Surrogate-model predictions

Formula, Space group, Case, Method, Pair binding energy for (V_Hf–Cu_i)[2+] formed from V_Hf[0] + Cu_i[2+] (positive means attraction) [eV]
monoclinic HfO2, P21/c, vacancy of Hf next to interstitial Cu, ML-DFT-HSE06, 1.86